# Values estimated by a neural network for real and hypothetical materials (not calculations)

Task: estimate the ML-DFT-r2SCAN result for Pt and Ge on each other's sites in Pt2Ge3 [P63/mmc] (charge: 0).
Answer: close anti-site pair energy 1.53 eV

Task: estimate the ML-r2SCAN+rVV10 with HSE06 band edges result for the NaTmS<sub>2</sub> (10-14) (R-3m)/ZrO<sub>2</sub> (101) (P4<sub>2</sub>/nmc) heterojunction (remark: 4f levels left out).
Answer: ΔE<sub>v</sub> (NaTmS<sub>2</sub> relative to ZrO<sub>2</sub>) 2.17 eV

Q: What does ML-r2SCAN+rVV10 with HSE06 band edges give for anatase-structured TiO<sub>2</sub> (101) with a Pb (111) overlayer?
A: The n-type Schottky barrier is 0.17 eV.

Q: What does an ML model of a dielectric-dependent hybrid with spin–orbit coupling give for a KNbO<sub>3</sub>/BiScO<sub>3</sub> heterostructure, strained to KNbO<sub>3</sub> (001) (remark: this method failed a lab check)?
A: The ΔE<sub>v</sub> (KNbO<sub>3</sub> relative to BiScO<sub>3</sub>) is -0.67 eV.

Q: What does ML-r2SCAN+rVV10 give for P63/mmc TaS2(0001) on R-3m Ba3V2O8(0001) (remark: this method failed a lab check)?
A: The W<sub>sep</sub> is 0.37 J/m^2.

Q: What does ML-DFT-r2SCAN give for Rb<sub>2</sub>PdSe<sub>2</sub> (rubidium palladium selenide) [Immm, orthorhombic]?
A: The isotope-pure κ<sub>ph</sub> at room temperature, averaged over directions (BTE, r2SCAN) is 2.22 W m⁻¹ K⁻¹.

Q: What does ML-DFT-r2SCAN give for the (100) surface of Hf2O(PO4)2 [Cmce]?
A: The ionization potential (IP) is 7.82 eV.

Q: What does ML-r2SCAN+D3 give for S-As-Sb glass (26 at.% As and 16 at.% Sb, balance S) (remark: a learned potential made the glass)?
A: The ΔE<sub>form</sub> is -0.11 eV per atom.

Task: estimate the ML-r2SCAN+rVV10 result for NH4SnH2NSe2 [Cc].
Answer: hole effective mass m<sub>h</sub>* 1.92 m0

Q: What does ML-r2SCAN+U give for MnBi<sub>3</sub>O<sub>7</sub> (manganese bismuth oxide) [P-1, triclinic]?
A: The bulk modulus B<sub>0</sub> is 91 GPa.

Q: What does ML-DFT-r2SCAN give for intermetallic Nb<sub>6</sub>GaSn [Amm2, orthorhombic]?
A: The bulk modulus B<sub>0</sub> is 170 GPa.

Q: What does ML-DFT-r2SCAN give for BiBaAsO<sub>6</sub> [P312, trigonal]?
A: The high-frequency dielectric constant is 3.78.

Task: estimate the ML-r2SCAN+rVV10 result for ThO<sub>2</sub> (110) with a Co (0001) overlayer (remark: this method failed a lab check).
Answer: W<sub>sep</sub> 1.20 J/m^2

Task: estimate the ML-DFT-r2SCAN result for NbTa on amorphous HfO2 with 4.5 O/nm² between them (remark: a learned potential made the glass).
Answer: unrelaxed work of separation 3.33 J/m^2

Task: estimate the ML-r2SCAN+rVV10 result for amorphous Hf79Cu21 oxynitride with 19% N (remark: a learned potential made the glass).
Answer: mass density (ρ) 9.25 g/cm³

Task: estimate the ML-DFT-HSE06 result for a germanium antisite on the selenium site (Ge<sub>Se</sub>) in GeSe<sub>2</sub> (germanium diselenide) [P2<sub>1</sub>/c, monoclinic] (remark: further charges may be stable).
Answer: (+1/0) thermodynamic transition level above the valence band edge 0.76 eV